Estimated by a model fitted to DFT

hafnon, HfSiO4, Al_Hf-V_Si pair
functional: ML-predicted HSE06
binding energy (positive if they attract) (Al_Hf(-1) + v_Si(-1) → Al_Hf–v_Si(-2)): 0.3 eV

rutile SnO2, B_Sn-Te_O pair
functional: ML-estimated HSE06
remark: shallow levels aren't counted
transition level above valence band (+3/+1): 1.38 eV

zinc-blende GaAs, F on the As sublattice adjacent to substitutional Si on the As site
functional: estimated HSE06
binding energy (Fermi level at the conduction band's bottom): 0.13 eV

diamond cubic Si [Fd-3m], Au on the Si sublattice and interstitial Co side by side
functional: estimated HSE06
remark: shallow levels aren't counted
thermodynamic 0/-1 level above the valence band: 0.76 eV

monoclinic HfO2 [P21/c], interstitial Cr atom directly beside the F-on-O substitution
functional: ML-HSE06
remark: shallow levels aren't counted
thermodynamic charge transition level (+2/+1) from the valence band: 3.45 eV

β-Ga2O3, C_O substitution paired with an I atom occupying an O site
functional: estimated HSE06
remark: shallow levels aren't counted
+5/+3 ionization level above the VBM: 1.85 eV

wurtzite GaN, nearest-neighbor pair of an extra, interstitial Fe atom and a F atom at an interstitial site
functional: surrogate HSE06
binding energy, neutral complex from neutral partners: 2.96 eV

antiferrodistortive SrTiO3, one Ga atom in place of a host Ti atom in the first coordination shell of La at a site normally held by Ti
functional: ML-estimated HSE06
remark: shallow levels aren't counted
transition level above valence band (+1/0): 0.44 eV